Surrogate-model predictions (not calculations).

Calculations on K3Mg2P3H6O14 (space group P2) with ML-DFT (r2SCAN) (remark: without LO-TO splitting) yield a highest-frequency Γ mode without LO–TO splitting of 3452 cm-1.

With ML-r2SCAN, quasi-harmonic to first order, we obtain for PtAsTe4 (space group C2/m) a mean linear thermal expansion coefficient at 300 K from r2SCAN of 15.2 10⁻⁶/K.

With ML-r2SCAN+rVV10, we obtain for non-crystalline Ag26Li9Si23S42 (remark: a learned potential made the glass) an elastic modulus of 42.8 GPa.

With ML-r2SCAN+rVV10, we obtain for a dilute Cr dopant in Sb (antimony) (space group R-3m) a solution energy E_sol (elemental solute reference) of 1.01 eV.

With ML-r2SCAN+rVV10, we obtain for C(110) (diamond type) covered by Mo(110) (remark: this method failed a lab check) a work of interfacial separation per unit area of 5.64 J/m2.

With ML-HSE06 + spin-orbit coupling, we obtain for the junction between In0.5625Ga0.4375As0.5P0.5 and In0.75Al0.25As0.0625Sb0.9375 on InP(110) (remark: this method failed a lab check) a valence-band offset (In0.5625Ga0.4375As0.5P0.5 minus In0.75Al0.25As0.0625Sb0.9375) of -1.13 eV.

Calculations on Y substituting for Ca (Y_Ca) in CaSi(BO3)2 (space group R-3) with ML-hybrid DFT (HSE06) (remark: further charges may be stable) yield an acceptor ionization energy (−1/0) of 6.92 eV.

With ML-DFT (r2SCAN), we obtain for Ga2SbAsSe2 (space group P3m1) an ε_∞ (r2SCAN) of 8.9.

With ML-r2SCAN with HSE06 band edges, we obtain for F substituting for O (F_O) in rhodium(III) oxide(II) (remark: further charges may be stable) a (0/+1) charge transition level above the VBM of 2.10 eV.

Calculations on non-crystalline As53Ge12Se27Te8 with ML-r2SCAN+D3 (remark: a learned potential made the glass) yield a form. energy of 0.03 eV per atom.

Calculations on non-crystalline 84TiO2–16PbO (mol%) with ML-r2SCAN+rVV10 (remark: a learned potential made the glass) yield a density ρ of 4.88 g/cm^3.

Calculations on the junction between LaGaxSc1−xO3 (x = 0.75) and LaAlxSc1−xO3 (x = 0.25) on LSAT(001) with an ML model of a dielectric-dependent hybrid + spin-orbit coupling (remark: this method failed a lab check) yield a conduction-band offset (LaAl0.25Sc0.75O3 minus LaGa0.75Sc0.25O3) of -0.16 eV.